# Neural-network predictions for possibly hypothetical materials (not simulated directly)

Compound & Symmetry & Functional & C_abs/V of a small sphere in water (400–700 nm) [μm²/μm³] \\
\hline
Ti₃Ga₇Mg₂ & Cmmm & ML-r²SCAN & 10.4 \\
Y₂RuGeSi & C2/m & ML-r²SCAN & 13.4 \\
SrNi₃Pd₂ & P6/mmm & ML-r²SCAN & 19.1 \\
V₈Ga₂P & C2/m & ML-r²SCAN & 10.5 \\
Ca₂ZnGa & Amm2 & ML-r²SCAN & 34.2 \\
SrRuRhSn₂ & P4/nmm & ML-r²SCAN & 25.7 \\
BiAsS & Pnma & ML-r²SCAN & 7.60 \\
Ca₂Se₄ZnSn₃ & P-4m2 & ML-r²SCAN & 13.4 \\
YPd₅Sn & Pnma & ML-r²SCAN & 15.8 \\
Bi₃Si₆Ga₅ & Immm & ML-r²SCAN & 8.34 \\
Hf₄NbCo₃ & P4/mmm & ML-r²SCAN & 12.7 \\
La2InGa2 & P312 & ML-r²SCAN & 15.5 \\